Machine-learning estimates, not calculations

Calculations on a Be–Ca defect pair (Be(Al)–Ca(Al)) in α-Al₂O₃ with ML-estimated HSE06 (remark: shallow levels aren't counted) yield a transition level ε(−1/−2) measured from the VBM of 2.12 eV.

Calculations on a Fe–F defect pair (Fe(Hf)–Fᵢ) in monoclinic HfO₂ (P2₁/c) with surrogate HSE06 (remark: shallow levels aren't counted) yield a transition level ε(−1/−2) measured from the VBM of 1.93 eV.

Calculations on a Cd–vacancy defect pair (Cd(Ga)–Vac(Ga)) in beta-Ga₂O₃ with ML-estimated HSE06 (remark: shallow levels aren't counted) yield a transition level ε(0/−2) measured from the VBM of 1.88 eV.

Calculations on Ag on Si's site next to Al on Si's site in diamond cubic Si (Fd-3m) with estimated HSE06 (remark: shallow levels aren't counted) yield a transition level ε(0/−1) measured from the VBM of 0.62 eV.